Surrogate-model predictions

- ThGe (100) [Fm-3m]/TiW (110) [Fd-3m] [bcc (110)] interface: ML-estimated r2SCAN+rVV10 separation work 3.05 J/m^2
- Nb3Au (111) [Pm-3n]/Mg (0001) [P6_3/mmc] interface: ML-estimated r2SCAN+rVV10 separation work 2.23 J/m^2
- Nb3Sn (110) [Pm-3n]/Li (100) [Im-3m] interface: ML-estimated r2SCAN+rVV10 separation work 2.03 J/m^2
- Co (10-10) [P6_3/mmc]/TiSi (210) [Pnma] interface: ML-estimated r2SCAN+rVV10 separation work 3.73 J/m^2
- NbC (100) [Fm-3m]/InN (10-10) [P6_3mc] interface: ML-estimated r2SCAN+rVV10 (remark: this method failed a lab check: work of separation) separation work 1.8 J/m^2
- SrHCl (001) [P4/nmm]/SrTiO3 (100) [Pm-3m] interface: ML-estimated r2SCAN+rVV10 separation work 0.64 J/m^2
- Im-3m Ir3Ge7(100) on C2/m TaAs2(10-1): ML-estimated r2SCAN+rVV10 separation work 1.67 J/m^2
- Ti2O (0001) [P-3m1]/Pd2B (010) [Pnnm] interface: ML-estimated r2SCAN+rVV10 separation work 4.32 J/m^2
- HfSi (001) [Pnma]/Ag (111) [Fm-3m] interface: ML-estimated r2SCAN+rVV10 separation work 2.28 J/m^2
- MnAs (10-10) [P6_3/mmc]/GdNbO4 (110) [C2/c] interface: ML-estimated r2SCAN+rVV10 (remark: this method failed a lab check: work of separation) separation work 0.61 J/m^2
- MgSiAs2 (001) [I-42d]/FeAs2 (101) [Pnnm] interface: ML-estimated r2SCAN+rVV10 separation work 1.92 J/m^2
- TiN (100) [Fm-3m]/InF3 (01-12) [R-3c] interface: ML-estimated r2SCAN+rVV10 (remark: this method failed a lab check: work of separation) separation work 1.24 J/m^2
- WC (10-11) [P-6m2]/Pm (0001) [P6_3/mmc] interface: ML-estimated r2SCAN+rVV10 separation work 3.29 J/m^2
- MnPt (001) [P4/mmm]/AgIn5Se8 (001) [P-42m] interface: ML-estimated r2SCAN+rVV10 (remark: this method failed a lab check: work of separation) separation work 1.81 J/m^2
- Cd(0001) on NaF(001) (rock salt structure): ML-estimated r2SCAN+rVV10 (remark: this method failed a lab check: a work of adhesion's change between two substrates) ideal work of separation (W_sep) 0.28 J/m^2
- LaCrO3 (001) [Pnma]/SrTa2O6 (100) [Pnma] interface: ML-estimated r2SCAN+rVV10 separation work 2.66 J/m^2
- Pt2Te3 (0001) [R-3m]/NiAs (10-10) [P6_3/mmc] interface: ML-estimated r2SCAN+rVV10 separation work 0.53 J/m^2
- TaSe3 (001) [P2_1/m]/GaN (10-10) [P6_3mc] interface: ML-estimated r2SCAN+rVV10 (remark: this method failed a lab check: work of separation) separation work 0.59 J/m^2
- TaTe4 (100) [P4/mcc]/LaPt2 (111) [Fd-3m] interface: ML-estimated r2SCAN+rVV10 separation work 2.62 J/m^2
- Co2AlSi2 (0001) [P-3m1]/BaAgP (0001) [P6_3/mmc] interface: ML-estimated r2SCAN+rVV10 (remark: this method failed a lab check: work of separation) separation work 0.92 J/m^2
- ThN (100) [Fm-3m]/Cu3VS4 (110) [P-43m] interface: ML-estimated r2SCAN+rVV10 (remark: this method failed a lab check: work of separation) separation work 1.54 J/m^2
- Sm2O2Te (103) [I4/mmm]/LiZnP (110) [F-43m] interface: ML-estimated r2SCAN+rVV10 separation work 0.79 J/m^2
- Fe (100) [Im-3m]/Cu3NbS4 (100) [P-43m] interface: ML-estimated r2SCAN+rVV10 (remark: this method failed a lab check: work of separation) separation work 1.88 J/m^2
- Fe4N (111) [Pm-3m]/BeO (0001)B [P6_3mc] interface: ML-estimated r2SCAN+rVV10 (remark: this method failed a lab check: work of separation) separation work 2.86 J/m^2